At the ML-r²SCAN level, VC2Al3 (space group P4/mmm) shows a quasi-static Q_LSPR (−ε_1/ε_2) at 633 nm of 0.0.